# ML estimates for possibly hypothetical materials (not calculations)

[ML-r²SCAN] phosphorus pentaselenide in P-1: cohesive energy = 2.87 eV/atom